non-crystalline HfO2-Al2O3-CaO (20.9 mol% CaO and 16.3 mol% Al2O3, balance HfO2) by ML-DFT-r2SCAN (remark: a learned potential made the glass) => εs 15.1